All results below come from a machine-learned surrogate that estimates what the named method would give; none is a calculation or measurement. Some random noise has been added.

Surrogate DFT-r2SCAN predicts the best-site segregation energy for Se occupying one Si site at the interface of Si(100) with an overlayer of a-Ta<sub>0.6</sub>Si<sub>0.4</sub>O<sub>2.3</sub> (remark: an idealized interface; a learned potential made the glass) to be -0.78 eV.
Entry for the TiB/Si(100) heterointerface hosting interstitial Mn (remark: an idealized interface): surrogate DFT-r2SCAN interface segregation energy (referenced to the dopant inside the semiconductor, negative if the best interface site attracts it) = about -2.3 eV.
Applied to a single Cl interstitial at the SiGe(100) face beneath a layer of CaSi (CrB type) (remark: an idealized interface), surrogate DFT-r2SCAN gives the segregation energy (energy change on moving the dopant from inside the semiconductor to its most stable interface site) as about -4.3 eV.
Estimated segregation energy (best interface site versus semiconductor bulk, negative values favour pile-up) for interstitial F at the junction of Gd<sub>3</sub>Si<sub>5</sub> and Ge(100) (remark: an idealized interface) (surrogate DFT-r2SCAN): about -3.1 eV.
Based on surrogate DFT-r2SCAN, the interface segregation energy for an interface between YSi and SiGe(110) containing a substitutional In atom (remark: an idealized interface) is estimated at about -0.69 eV.
For LaGe (relaxed from COD 7222537) on Si(111) with interstitial S at the interface (remark: an idealized interface), the dopant segregation energy (best interface site relative to the semiconductor interior, negative if the interface is preferred) at the surrogate DFT-r2SCAN level of theory is -5.1 eV.
We report the surrogate DFT-r2SCAN interface segregation energy (lowest-energy interface site minus semiconductor bulk site) for interstitial Na at the boundary between Si(111) and a film of V<sub>4</sub>As<sub>3</sub> (remark: an idealized interface) as -1.02 eV.
System: interstitial Zn at the Si(100) face beneath a layer of Li (remark: an idealized interface); functional: surrogate DFT-r2SCAN; bulk-to-interface segregation energy: -1.96 eV.
This section concerns S on a host lattice site placed at the Y-on-Ge(100) interface (remark: an idealized interface), whose dopant segregation energy (positive if the dopant prefers the semiconductor interior to every interface site) in surrogate DFT-r2SCAN is -4.32 eV.
The surrogate DFT-r2SCAN prediction for the interface segregation energy (lowest-energy interface site minus semiconductor bulk site) of an extra Ag atom between lattice sites at an interface site in the Os/Si(111) stack (remark: an idealized interface) is about -2.0 eV.
The surrogate DFT-r2SCAN result for the dopant segregation energy (best interface site relative to the semiconductor interior, negative if the interface is preferred) of an extra Cr atom between lattice sites at the interface between Li and Si(100) (remark: an idealized interface) is -0.8 eV.
Evaluating the dopant segregation energy (positive if the dopant prefers the semiconductor interior to every interface site) for Bi on the Ge sublattice in the interfacial region of Pt<sub>2</sub>Ge (Fe2P type)/Ge(111) (remark: an idealized interface) with surrogate DFT-r2SCAN gives -1.1 eV.
Surrogate DFT-r2SCAN puts the dopant segregation energy (best interface site relative to the semiconductor interior, negative if the interface is preferred) for S at a site normally held by Si at the boundary between Si(100) and a film of CoAl (CsCl type) (remark: an idealized interface) at about -1.71 eV.
Our surrogate DFT-r2SCAN estimate of the interfacial dopant segregation energy for the ErAu/Si(111) heterointerface hosting substitutional Zn on the Si site (remark: an idealized interface) is -1.43 eV.
For a system consisting of a single S interstitial at the interface that Ge(110) forms with C<sub>49</sub>-TiSi<sub>2</sub> (remark: an idealized interface), the surrogate DFT-r2SCAN interface segregation energy (lowest-energy interface site minus semiconductor bulk site) is -2.74 eV.
